Estimates, from a fitted model

For each compound: ML-estimated lattice thermal conductivity [W/m·K]; ML-estimated thermal conductivity k [W/(m K)]
WFe₂Al [Fm3̄m] = 14.6, 18.9
CaCd2N2 = 5.3, 7.2
Tl₂Fe₃S₂ = 1.89, 2.04
Sr2CaP2 = 2.23, 2.45
AgSbSe₀.₂S₁.₈ = 0.400, 0.307
KGaTe2 = 1.00, 1.27
IrCuMg = 4.39, 27.6
FeSb₆Rh = 2.80, 2.75
CaCd₁.₄₈₇₅Mg₀.₂₆₂₅Si = 1.70, 18.5
LuSbCo0.07Ni0.93 = 4.46, 3.33
Eu₀.₉₆Fe₃.₆Ni₀.₄Sb₁₁.₉₄ = 1.49, 1.44
Sn₂Ca₅As₆ = 1.68, 1.47
Zr2Ti3Fe = 7.1, 9.0
NiI₀.₉₆Ge₀.₀₄ = 1.84, 2.64
Cd₀.₁Zn₀.₉Se = 8.2, 5.2
In₀.₇₁Fe₀.₂₉Sb = 2.31, 2.68